These calculated values have been blurred a little, so none is exact

At the approximate HSE06 level, a vacant O site next to C occupying one O site in Hf0.5Zr0.5O2 in hafnia's polar orthorhombic form, with Hf and Zr in alternate (001) planes (remark: the host may rearrange around C_O–v_O(+8); C_O–v_O(+8) may not be converged; the host may rearrange around C_O–v_O(+6); C_O–v_O(+6) may not be converged) shows a position of the +8/+6 level above the VBM of 3.18 eV.
At the approximate HSE06 level, the La_Hf-W_Hf pair in monoclinic HfO2 shows a +2/+1 level, VBM-referenced of 0.28 eV.